Estimates, from a fitted model

Columns: ML-estimated volume per atom [Å³]; ML-estimated shear modulus [GPa]; ML-estimated formation enthalpy [eV/atom]
Ti0.99Al0.01Si2: 14.04 116 -0.58
AlVH2O5: 9.92 48.4 -2.2
Mn2Cr3Si3: 11.95 118 -0.34
MoGeTe3: 27.0 21.0 -0.25
KLu2ScH8N6: 10.83 28.8 -0.79
Tb5Os3 (space group I4/mcm): 23.0 32.1 -0.29
KMo3I4Br3: 33.3 6.7 -0.76
Ba2.8Sr0.2La: 54.1 6.9 -0.01